Throughout this document, values are a machine-learned model's estimates of what the named functional would produce, not calculations or measurements. Some random noise has been added.

For the film-substrate work of separation (including relaxation, with the impurity remaining on the surface where it is more stable) for the TiN (001)/VB (111) interface with zirconium at 0.38 monolayer coverage (remark: this method has passed no lab check, and failed one on pairs that react), the ML-r²SCAN+rVV10 value is 2.7 J/m2.
For the interfacial work of separation (both surfaces relaxed, impurity retained by the one that binds it more strongly) for VB (101) covered first with 4.4 atoms/nm² of chlorine and then with Al (111) (remark: this method has passed no lab check, and failed one on pairs that react), the ML-r²SCAN+rVV10 value is 1.4 J/m2.
Property: complex binding energy for neutral defects (positive means attraction); system: a defect pair of iron on the germanium site and the vanadium interstitial in α-quartz GeO₂ (P3₁21); ML-hybrid DFT (HSE06) value: 5.2 eV.
For reference, the ML-r²SCAN+rVV10 work of separation after relaxation for Hf-terminated SrHfO<sub>3</sub> (010) covered first with a sheet density of 3.0e14 aluminum atoms per cm² and then with Re (0001) (remark: this method failed a lab check: a work of adhesion's change between two substrates) is 1.63 J/m2.
Modelling Re on Si's site next to Zr on Ge's site in zinc-blende SiGe (F-43m, an ordered alloy) with ML-hybrid DFT (HSE06), one finds that the E_bind for neutral pair from neutral constituents (energy released on pairing) is about 2.0 eV.
The ML-hybrid DFT (HSE06) number for the total vacancy-dopant binding energy of a vacancy whose nearest neighbours include two In and two Be in diamond-cubic Ge (Fd-3m) (remark: all defects neutral) is 3.57 eV.
For the interfacial segregation energy of ScGa<sub>2</sub> on SiGe (100) with an extra sodium atom between lattice sites at the interface (remark: an idealized interface), ML-DFT (r2SCAN) yields about -1.02 eV.
The ML-DFT (r2SCAN) functional places the dopant segregation energy (best interface site relative to the semiconductor interior, negative if the interface is preferred) for LaGe on Ge (100) with silicon on a host lattice site at the interface (remark: an idealized interface) at 0.41 eV.
Next is an interstitial boron atom paired with an interstitial zirconium atom in alpha-quartz SiO2, where ML-hybrid DFT (HSE06) puts the association energy (> 0 is attractive) for neutral pair from neutral constituents at 2.0 eV.
In this work, the relaxed separation energy per unit area for the Ag (111)/LaAlO<sub>3</sub> (10-14) boundary decorated with 8.6 nitrogen atoms per square nanometre (remark: not checked against measurements) at the ML-DFT (r2SCAN) level is 0.1 J/m2.
We report the ML-r²SCAN+rVV10 work of separation for Sn (100)/KCl (001) with 4.3e14 atoms/cm² of chromium between film and substrate (remark: this method failed a lab check: a work of adhesion's change between two substrates) as 0.2 J/m2.
Note on the Pt–N complex (Pt_i–N_i) in α-germanium: complex binding energy (isolated defects minus complex) for neutral pair from neutral constituents with ML-hybrid DFT (HSE06) is 1.94 eV.
For the energy of segregation (dopant at the optimal interface site minus dopant in the semiconductor) of substitutional selenium placed at the Hf-on-Si (110) interface (remark: an idealized interface), ML-DFT (r2SCAN) yields -3.1 eV.
